ML-r2SCAN meta-GGA gives Ca2Cu3Ga2 (space group C2/m) a second-order elastic constant C66 of 27.7 GPa. ML-r2SCAN+rVV10 predicts that Ni5Be4Te (space group P4/nmm) has a second-order elastic constant C66 of 85.1 GPa. ML-r2SCAN meta-GGA predicts that Ti6N5 (space group C2/m) has a second-order elastic constant C66 of 158.3 GPa. ML-r2SCAN meta-GGA gives Mn4PdGa (space group C2/m) a second-order elastic constant C66 of 90.3 GPa.